Estimated by a model fitted to DFT

According to surrogate HSE06, the As_In-Na_In complex in zinc-blende InP has a binding energy evaluated at the valence band's top of 0.82 eV.
According to ML-predicted HSE06, the Hf_In-W_In pair in bixbyite In2O3 has a reaction energy gain for Hf_In(+1) + W_In(+3) + e⁻ → Hf_In–W_In(+3) of -0.53 eV.
At the ML-predicted HSE06 level, Si occupying one O site directly beside Ag at a site normally held by Zn in wurtzite ZnO (P63mc) shows a neutral complex dissociation energy of 1.3 eV.
At the surrogate HSE06 level, the Li_Ca substitutional defect paired with the V_Ca defect at nearest-neighbour distance in fluorite CaF2 shows a fixed-charge binding energy for Li_Ca(-1) + v_Ca(-2) → Li_Ca–v_Ca(-3) of -0.6 eV.
According to ML-estimated HSE06, a Cr_i interstitial beside a Se atom occupying an As site in zinc-blende GaAs (F-43m) has a binding energy, neutral complex from neutral partners of 0.22 eV.
At the ML-HSE06 level, interstitial Cu beside La substituting for Ga in wurtzite GaN shows an energy released by the reaction La_Ga(0) + Cu_i(+1) → La_Ga–Cu_i(+1) of 0.33 eV.
According to ML-estimated HSE06, the Y_Zn-F_i pair in crystalline InGaZnO4, with Ga and Zn ordered in rows has a binding energy for all-neutral constituents of 3.01 eV.
According to estimated HSE06, Ta on Zr's site next to interstitial Be in monoclinic ZrO2 has a reaction energy gain for Ta_Zr(0) + Be_i(0) → Ta_Zr–Be_i(0) of 0.3 eV.
According to ML-estimated HSE06, P on Ge's site next to Sn on Ge's site in quartz-type GeO2 has a binding energy with pair and constituents neutral of 0.2 eV.
At the ML-HSE06 level, one Al atom in place of a host Zr atom in the first coordination shell of Be at a site normally held by Hf in HfZrO4 (Pc) (an ordered alloy) shows an energy released by the reaction Al_Zr(-1) + Be_Hf(-2) → Al_Zr–Be_Hf(-3) of 0.03 eV.
At the ML-HSE06 level, substitutional Br on the N site next to Na occupying one Al site in wurtzite AlN shows an energy released by the reaction Br_N(+2) + Na_Al(-1) → Br_N–Na_Al(+1) of 2 eV.
At the ML-HSE06 level, O on Hf's site next to interstitial O in HfO2 (Pca21) shows a binding energy (positive if they attract) (O_Hf(+2) + O_i(0) → O_Hf–O_i(+2)) of 1.27 eV.
According to estimated HSE06, a nearest-neighbor pair of S replacing an O atom and a S_O substitution in sapphire (Al2O3) has a binding energy (positive if they attract) (between neutral defects) of 0.23 eV.
According to ML-HSE06, one Co atom in an interstitial position with Cu at an interstitial site as its nearest neighbour in diamond cubic Si has an association energy for Co_i(+1) + Cu_i(+1) → Co_i–Cu_i(+2) of -0.18 eV.
At the estimated HSE06 level, Ca on Si's site next to interstitial H in alpha-quartz SiO2 (P3221) shows a binding energy (positive if they attract) (Fermi level at mid-gap) of 3.71 eV.
According to estimated HSE06, one P atom in place of a host Si atom with N on the Ge sublattice as its nearest neighbour in zinc-blende SiGe (F-43m) (an ordered alloy) has a binding energy (positive if they attract) (between neutral defects) of 1.54 eV.
At the surrogate HSE06 level, S substituting for C immediately neighbouring an interstitial K atom in diamond shows a complex binding energy, S_C(0) + K_i(+1) → S_C–K_i(+1) of 0.78 eV.
At the surrogate HSE06 level, a Cu interstitial next to a Mn interstitial in zinc-blende GaSb shows a binding energy (positive if they attract) (Cu_i(+1) + Mn_i(0) + e⁻ → Cu_i–Mn_i(0)) of 0.34 eV.
At the estimated HSE06 level, an interstitial Cr atom immediately neighbouring a single H interstitial in 2H-WS2 shows a binding energy for Cr_i(+1) + H_i(0) → Cr_i–H_i(+1) of 1.57 eV.
According to estimated HSE06, an empty O lattice site immediately neighbouring one C atom in place of a host O atom in hexagonal La2O3 (P-3m1) has an association energy for C_O(-1) + v_O(+2) → C_O–v_O(+1) of 0.68 eV.
At the ML-predicted HSE06 level, one Nb atom in place of a host Si atom directly beside Zn occupying one Si site in beta-Si3N4 shows a binding energy (positive if they attract) (Nb_Si(+1) + Zn_Si(-1) → Nb_Si–Zn_Si(0)) of 0.93 eV.
According to surrogate HSE06, the nearest-neighbour pair of the Al_Ga substitutional defect and P substituting for Ga in β-Ga2O3 has an energy lowering upon pairing, Al_Ga(0) + P_Ga(0) → Al_Ga–P_Ga(0) of 0.04 eV.
According to ML-predicted HSE06, Si on Te's site next to Sn on Zn's site in ZnTe (F-43m) has a stabilization energy of the pair in Si_Te(0) + Sn_Zn(+2) → Si_Te–Sn_Zn(+2) of 0.6 eV.
According to ML-predicted HSE06, substitutional Ta on the B sublattice next to a Fe atom at an interstitial site in BN (F-43m) has a binding energy for E_F pinned at the conduction band's bottom of 2.01 eV.